Rough figures, taken from calculations and perturbed at random.

This section concerns an aluminum monovacancy (VAl) in theta-aluminium oxide (remark: v_Al(-3) may not be converged), whose E(2-/3-) - E_VBM in approximate HSE06 is about 2.56 eV.
The table lists the approximate r²SCAN+rVV10 with HSE06 band edges valence-band edge of ScPtSb above that of GaP for the cubic ScPtSb(110)/cubic GaP(110) heterojunction as about 1.6 eV.
The approximate r²SCAN (VASP, relaxed, k points: 4) result for the segregation energy ΔE_seg vs. bulk of sample 13 of the a-Ti₀.₅₀(Si,Ge)0.50/Si₀.₅Ge₀.₅ contact stack with Ga-for-Ge substitution in the amorphous layer (site 1, local environment: 5 Ti, 1 Ge) is about -0.57 eV.
With approximate r2SCAN, the impurity segregation energy (interface minus bulk GaN) for Fe incorporated on Ga or In sites at the In₀.₂₅Ga₀.₇₅N/GaN(0001) heterojunction interface (2D concentration of 2.85×10¹⁴ atoms per cm²) (remark: a nearly equal site gives another shift) is about -0.09 eV.
If you need the metastable E_CBM - E(6+/5+) for the sulfur–tungsten complex (SO–WHf) in baddeleyite-type hafnium dioxide (remark: S_O–W_Hf(+6) may not be converged; the host may rearrange around S_O–W_Hf(+6); a level of S_O–W_Hf may be missing), approximate HSE06 gives 4.5 eV.
The three-dimensional diffusion barrier (upper limit) for migration of the Bi_Si–V_Si pair in 4H-carborundum (-2 charge state, unpaired electrons: 1), according to approximate r2SCAN, is about 4.47 eV.
We report the approximate HSE06 metastable E_CBM - E(-/2-) for the silicon–titanium complex (SiN–TiSi) in β-trisilicon tetranitride (P6₃/m) as 2.18 eV.
The value we adopt for the approximate r²SCAN (VASP, relaxed, k points: 4, spin orbit: False) segregation energy ΔE_seg vs. bulk of In substituting for Si in atomic plane 5 of the interface between amorphous Ni₀.₅₀(Si,Ge)0.50 and Si₀.₅Ge₀.₅ (site 1, coordinated by 2 Ge and 2 Si, sample 3) is about -0.19 eV.
Approximate r²SCAN+rVV10 with HSE06 band edges puts the valence-band edge of PtS₂ above that of SrFI for a SrFI/PtS₂ heterobilayer (remark: this method failed a lab check: barrier for holes) at 0.72 eV.
System: the carbon–phosphorus complex (CP–PIn) in cubic indium monophosphide (F4̄3m); functional: approximate r2SCAN; E(0/-) - E_VBM: 0.92 eV.
In the case of interstitial phosphorus (Pᵢ) diffusion in cuprite dicopper oxide (+1 charge state) (remark: At the highest saddle the closed shell isn't the lowest electronic state), the 3D migration barrier from approximate HSE06 is about 0.97 eV.
